Formula; Symmetry; Case; Method; Remark; Result
AgCu₂TeO₆; C2/c, monoclinic; neutral silver vacancy, at the Ag-rich extreme; ML-DFT (r2SCAN); -; E_form 1.9 eV
Y₃Rh₂Ge₃; Cmcm, orthorhombic; -; ML-DFT (r2SCAN); -; shear modulus 59 GPa
ScPd on top of a-Al₂O₃; -; -; ML-DFT (r2SCAN); a learned potential made the glass; rigid work of separation 2.9 J/m^2
stack of two WTeSe₄ monolayers; -; -; ML-r²SCAN+rVV10; this method failed a lab check; work of separation 0.31 J/m^2
Fe₃Ti on top of a-ZrO₂, interfacial oxygen 7 nm⁻²; -; -; ML-DFT (r2SCAN); "a learned potential made the glass; this method failed a lab check"; eWF 4.2 eV
Ti on 4H-SiC(000-1); -; -; ML-r²SCAN with HSE06 band edges; this method failed a lab check; Schottky barrier height for electrons 0.7 eV
Ca2Ce3Hf2Al3; I222; -; ML-DFT (r2SCAN); -; shear modulus 30 GPa
Hf₂GePtO₈; P1̄, triclinic; interstitial fluorine; an ML model of the study of a defect (r²SCAN, against HSE06's band edges); further charges may be stable; ΔE_f of the defect at midgap under optimal growth conditions for its formation 2.7 eV
Na₂InFe₃Sn₂PtO₁₄; Cm, monoclinic; -; ML-r²SCAN+U; -; compression modulus 124 GPa
Ti₃PtZn₂Mg; Fd3̄m, cubic; -; ML-DFT (r2SCAN); -; compression modulus 125 GPa
amorphous Ge30Se14Ga23S33; -; -; ML-r²SCAN+D3; a learned potential made the glass; energy of formation per atom -0.3 eV per atom
AcHO; F4̄3m, cubic; (110) facet, from the bulk band edges; ML-DFT (r2SCAN); -; E_vac − E_VBM 4.5 eV
amorphous Zr₀.₉₃Ti₀.₀₇Ox; -; -; ML-r²SCAN+rVV10; a learned potential made the glass; modulus of elasticity in tension 140 GPa
ZrHfP₂; P4/m, tetragonal; (201) facet; ML-DFT (r2SCAN); -; surface energy γ 1.4 J/m^2
Dy₃U₂Ni₄; C2/m, monoclinic; (203̄) facet; ML-DFT (r2SCAN); -; workfunction 3.1 eV
Eu₃SrNb₂Se₉; P1̄, triclinic; (11̄0) facet; ML-DFT (r2SCAN); -; surface energy γ 0.4 J/m^2
Fm-3m ZrN(100) on P42/mnm ZnSb2O6(100); -; -; ML-r²SCAN+rVV10 with HSE06 band edges; this method failed a lab check; Schottky barrier height for electrons -0.5 eV
Cd2NiO3; P-3m1; -; ML-r²SCAN+U; -; compression modulus 166 GPa
junction between β-(InₓGa₁₋ₓ)₂O₃ (x = 0.125) and β-AlGaO₃, pseudomorphic on β-AlGaO₃(010); -; -; an ML model of a dielectric-dependent hybrid+SOC; this method failed a lab check; VBO (β-In₀.₂₅Ga₁.₇₅O₃ relative to β-AlGaO₃) 0.0 eV
KNbOBr₄; C2, monoclinic; -; ML-r²SCAN+rVV10; -; effective mass of holes 2.3 m₀
Sb₁₆Se₂₁S₃; P1̄, triclinic; neutral sulfur vacancy, at the S-rich extreme; ML-DFT (r2SCAN); -; E_form 1.6 eV
amorphous As₀.₄₇Sb₀.₀₇P₀.₁₇Se₀.₂₉; -; -; ML-r²SCAN+rVV10; a learned potential made the glass; modulus of elasticity in tension 23 GPa
PdCu₃/BeTe(001) Schottky junction; -; -; ML-r²SCAN with HSE06 band edges; this method failed a lab check; Schottky barrier height for electrons 1.9 eV
Gd₁₂TiO₂₀; P222₁, orthorhombic; -; ML-DFT (r2SCAN); -; average linear thermal expansion coefficient at room temperature 7 ×10⁻⁶ K⁻¹